Estimated by a model fitted to DFT

At the ML-HSE06 level, a Se_O substitution paired with a vacancy on the Si site in sinoite (Si2N2O) (remark: shallow levels aren't counted) shows a 0/-1 level below the conduction band minimum of 3.33 eV.

At the estimated HSE06 level, a complex of Li substituting for Hf and P at a site normally held by O at nearest-neighbour separation in monoclinic HfO2 (remark: shallow levels aren't counted) shows a +2/0 transition level relative to the CBM (downward) of 3.19 eV.

At the ML-HSE06 level, a complex of a Ge_Mo substitution and Sn at a Mo site in bulk 2H-MoS2 (remark: shallow levels aren't counted) shows a -2/-3 transition level relative to the CBM (downward) of 0.25 eV.

According to ML-HSE06, Cl on P's site next to interstitial H in zinc-blende GaP (remark: shallow levels aren't counted) has a +3/+1 level below the conduction band minimum of 2.12 eV.